* cubic SrLaMnAlO6 in F-43m, neutral vacancy on the lanthanum sublattice (VLa), under lanthanum-rich conditions: ML-r²SCAN formation energy 13.16 eV
* Fe3Pt on GaAs(001): ML-r2SCAN with HSE06 band edges (remark: this method failed a lab check) electron Schottky barrier 0.65 eV
* triclinic CoCaO3 in P-1: ML-HSE06 optical dielectric constant 5.37
* monoclinic palladium(II) selenate in Pc: ML-r²SCAN estimated band-gap energy 1.24 eV
* tetragonal Ca3AgSb2Ir in P-42m, (101) face: ML-r²SCAN work function φ 3.12 eV
* orthorhombic LiVNiSb4O10 in Cmcm: ML-r2SCAN+U estimated band-gap energy 2.17 eV
* In0.5625Ga0.4375As0.125P0.875/In0.375Al0.0625Ga0.5625As0.125P0.875 on GaP(001): ML-HSE06 + SOC (remark: this method failed a lab check) CBM of In0.375Al0.0625Ga0.5625As0.125P0.875 relative to In0.5625Ga0.4375As0.125P0.875 0.11 eV
* β-Al0.25In0.25Ga1.5O3–β-Al1.25In0.5Ga0.25O3 heterointerface, (001) orientation, at the in-plane lattice constant of β-Al0.25Ga1.75O3: an ML model of a dielectric-dependent hybrid + SOC (remark: this method failed a lab check) CBM of β-Al1.25In0.5Ga0.25O3 relative to β-Al0.25In0.25Ga1.5O3 0.41 eV
* hexagonal FeCrC2 in P63/mmc, (10-10) face: ML-RPBE energy of hydrogen adsorption with the revised Perdew–Burke–Ernzerhof (RPBE) functional -0.31 eV
* Rb2CaBr4 in I4/mmm, at 300 K: ML-r2SCAN+rVV10 lattice contribution to thermal conductivity in the isotopically pure limit 0.48 W/m·K
* Ba0.5Ca0.5Sn0.5Ti0.5O3–KNbO3 heterointerface, (001) orientation, at the in-plane lattice constant of CaSnO3: an ML model of a dielectric-dependent hybrid + SOC (remark: this method failed a lab check) CBM of KNbO3 relative to Ba0.5Ca0.5Sn0.5Ti0.5O3 -1.80 eV
* K3AgHgSb2 in Pc, (010) surface: ML-r2SCAN+rVV10 E_surf 0.36 J/m^2